According to ML-DFT-HSE06, VBi2O7 in P1 has an electronic polarisability of 20.5 Å³ per formula unit.